Estimates, from a fitted model

ML-estimated lattice constant [Å]
tetragonal CsCuI₃ (space group I4/mmm) = 8.34
ErMgPO (space group P4/nmm) = 3.900
tetragonal RbAg₇O₄ (space group P4/n) = 9.88
Y1.21La0.79Ni7 (space group P63/mmc) = 5.210
hexagonal BaCuAu (space group P6₃/mmc) = 4.499
trigonal Na₂FeGaF₇ (space group P3₁21) = 7.57
cubic SFe₂ (space group Fd3̄m) = 6.36
Sr3ZnFeO6 (space group R-3c) = 9.51
hexagonal La₂Nb₃Ag₃O₁₂ (space group P6̄2m) = 5.547
Mg3Lu (space group Fm-3m) = 7.41
tetragonal Tm₂FeGe₂O₄ (space group I4/mmm) = 4.632
tetragonal Ir₀.₃Cr₀.₇O₂ (space group P4₂/mnm) = 4.406
hexagonal In₃Te₄O₁₂F (space group P6₃) = 10.23
rhombohedral Sr₃GdRhS₆ (space group R3̄c) = 10.80
cubic Ba₃B₇ClO₁₃ (space group F4̄3c) = 11.54
cubic Cd₀.₇₄Mg₀.₂₆O (space group Fm3̄m) = 4.709
cubic YNi₂Sn (space group Fm3̄m) = 6.41
cubic Ti₄CoRuPNi (space group Pm3̄m) = 5.957
hexagonal NaCaAs (space group P6̄2m) = 8.05
tetragonal SrAl₄Ru₂ (space group P4/ncc) = 8.63
tetragonal MnCrGe₂Rh₄ (space group P4/mmm) = 5.108
cubic YCuPd (space group Fd3̄m) = 6.69
tetragonal NdFe₂Si₂ (space group I4/mmm) = 3.977
hexagonal AsBaNi (space group P6₃/mmc) = 4.141
rhombohedral Ba₀.₉₇Fe₀.₀₇Nb₁.₉₃Ti₀.₀₃Ta₀.₀₁O₆ (space group R3) = 7.70
tetragonal TlInPHO₅ (space group P4₃2₁2) = 9.25
rhombohedral Li₄HfSn₂ (space group R3̄m) = 6.138
Ga4Ir (space group I41/acd) = 7.36
hexagonal MnAlSb (space group P6̄2c) = 5.805
cubic Rb₂LiBiF₆ (space group Fm3̄m) = 7.60
cubic Re₃P₇ (space group Im3̄m) = 6.44
cubic Zn₀.₈₂Be₀.₁₈Te (space group F4̄3m) = 6.36